Machine-learning estimates, not calculations

| Formula | Functional | Remark | Work of separation [J/m²] |
|---|---|---|---|
| C2/m TiO(20-1) on P-6m2 LiPd(0001) | estimated r²SCAN+rVV10 | - | 2.95 |
| P63/mmc InSe(0001) on F-43m BeS(111)B | estimated r²SCAN+rVV10 | - | 0.37 |
| FeB-type ZrGe(001) on top of trigonal CaMg2Sb2(0001) | estimated r²SCAN+rVV10 | this method failed a lab check: work of separation | 1.25 |
| Tl(0001) on ZrSi2(001) (C49 structure) | estimated r²SCAN+rVV10 | this method has passed no lab check, and failed one on pairs that react | 1.23 |
| cubic CdS(100) on top of tetragonal BaCu2O2(001) | estimated r²SCAN+rVV10 | - | 1.47 |
| hexagonal Zr(10-10) on top of tetragonal InPS4(100) | estimated r²SCAN+rVV10 | this method failed a lab check: work of separation | 3.12 |
| bcc Cr(110) on top of AuCu3-type TmIn3(110) | estimated r²SCAN+rVV10 | - | 2.6 |
| rhombohedral RbLuSe2(0001) on top of rhombohedral Al2O3(0001) | estimated r²SCAN+rVV10 | - | 0.58 |
| P63/mcm Hf5Si3(0001) on Fm-3m Na2S(111) | estimated r²SCAN+rVV10 | this method failed a lab check: work of separation | 1.47 |
| orthorhombic MoP2(010) on top of orthorhombic InOF(100) | estimated r²SCAN+rVV10 | this method failed a lab check: work of separation | 1.39 |
| Fm-3m NiSi2(110) on P4/mbm Ta3B2(100) | estimated r²SCAN+rVV10 | - | 3.56 |
| cubic LaB6(111) on top of C40 NbGe2(0001) | estimated r²SCAN+rVV10 | - | 2.29 |
| MAX-phase V2GaC(0001) on top of monoclinic MnPS3(001) | estimated r²SCAN+rVV10 | this method failed a lab check: work of separation | 3.16 |
| orthorhombic TiSi(110) on top of c-BN(110) | estimated r²SCAN+rVV10 | this method failed a lab check: work of separation | 1.69 |
| orthorhombic Ru4Si3(010) on top of CaCu5-type ThIr5(10-10) | estimated r²SCAN+rVV10 | - | 4.21 |
| trigonal Ti3O(10-11) on top of orthorhombic Pd7Se4(010) | estimated r²SCAN+rVV10 | - | 4.58 |